# Values estimated by a neural network for known or invented materials (not calculations)

| crystal | symmetry | method | n(0) |
|---|---|---|---|
| AgCuF6 | R-3, No. 148 | ML-r2SCAN shifted to the HSE06 gap | 2.38 |